Output of a DFT surrogate for real and hypothetical materials (not calculations)

With ML-r2SCAN, we obtain for Pd2SCl2 in I41/amd (remark: without LO-TO splitting) a maximum zone-center phonon frequency (no LO-TO splitting) of 432 cm⁻¹.
Calculations on CrTiMoO6 in P42nm with ML-r2SCAN+U (remark: without LO-TO splitting) yield a maximum zone-center phonon frequency (no LO-TO splitting) of 802 cm⁻¹.
With ML-r2SCAN+U, we obtain for TlFePO4 in Pnma (remark: without LO-TO splitting) a maximum zone-center phonon frequency (no LO-TO splitting) of 1104 cm⁻¹.
With ML-r2SCAN, we obtain for K2ThO3 in C2/m (remark: without LO-TO splitting) a maximum zone-center phonon frequency (no LO-TO splitting) of 513 cm⁻¹.
With ML-r2SCAN+rVV10, we obtain for PdN15 in P-1 (remark: without LO-TO splitting) a maximum zone-center phonon frequency (no LO-TO splitting) of 2387 cm⁻¹.
Calculations on Ti2(WO4)3 in P-1 with ML-r2SCAN+U (remark: without LO-TO splitting) yield a maximum zone-center phonon frequency (no LO-TO splitting) of 938 cm⁻¹.
With ML-r2SCAN, we obtain for Na5Er4Si4O16F in I-4 (remark: without LO-TO splitting) a maximum zone-center phonon frequency (no LO-TO splitting) of 998 cm⁻¹.
Calculations on Sr2CaAl3F15 in Cmc21 with ML-r2SCAN (remark: without LO-TO splitting) yield a maximum zone-center phonon frequency (no LO-TO splitting) of 710 cm⁻¹.
With ML-r2SCAN+U, we obtain for Ca2CoSbO6 in Fm-3m (remark: without LO-TO splitting) a maximum zone-center phonon frequency (no LO-TO splitting) of 803 cm⁻¹.
With ML-r2SCAN+U, we obtain for KNa4Ca4(AsO4)4F in P1 (remark: without LO-TO splitting) a maximum zone-center phonon frequency (no LO-TO splitting) of 866 cm⁻¹.
With ML-r2SCAN, we obtain for BiAuSc2O6 in Cmmm (remark: without LO-TO splitting) a maximum zone-center phonon frequency (no LO-TO splitting) of 679 cm⁻¹.
With ML-r2SCAN, we obtain for Ra2LaEuB2O8 in C2/m (remark: without LO-TO splitting) a maximum zone-center phonon frequency (no LO-TO splitting) of 1201 cm⁻¹.